Output of a DFT surrogate for materials that may not exist (not calculations):

Crystal & Functional & Remark & Result \\
\hline
In0.9375Ga0.0625As0.0625P0.9375/In0.125Ga0.875As0.3125Sb0.6875 on InP(110) & ML-HSE06+SOC & this method failed a lab check & hole barrier from In$_{0.9375}$Ga$_{0.0625}$As$_{0.0625}$P$_{0.9375}$ into In$_{0.125}$Ga$_{0.875}$As$_{0.3125}$Sb$_{0.6875}$ -1.0 eV \\
junction between ZnCdSe (Zn content 68.75%) and Zn$_{0.6875}$Cd$_{0.3125}$S$_{0.25}$Te$_{0.75}$ grown on GaAs(110) & ML-HSE06+SOC & this method failed a lab check & hole barrier from Zn$_{0.6875}$Cd$_{0.3125}$Se into Zn$_{0.6875}$Cd$_{0.3125}$S$_{0.25}$Te$_{0.75}$ -0.9 eV \\
junction between CdSSe (Se content 56.25%) and MgSeTe (Te content 25%) grown on InP(110) & ML-HSE06+SOC & this method failed a lab check & hole barrier from CdS$_{0.4375}$Se$_{0.5625}$ into MgSe$_{0.75}$Te$_{0.25}$ 0.0 eV \\
junction between InAsP (P content 62.5%) and Ge grown on Ge(110) & ML-HSE06+SOC & this method failed a lab check & hole barrier from InAs$_{0.375}$P$_{0.625}$ into Ge -0.5 eV \\